| Formula | Symmetry | System | Functional | Surface energy γ [J/m^2] |
|---|---|---|---|---|
| Y13Zn3 | Amm2, no. 38 | (100) face | ML-r2SCAN | 1.04 |